Machine-learning estimates, not calculations

| Formula | Space group | System | Functional | Result |
|---|---|---|---|---|
| HfO2 | Pca21 | complex of lanthanum on the hafnium site and interstitial iron | ML-HSE06 | neutral binding energy 3.34 eV |
| 4H-SiC | P63mc | Fe_C-H_i complex | ML-estimated HSE06 | binding energy for Fe_C(+2) + H_i(+1) → Fe_C–H_i(+3) -0.25 eV |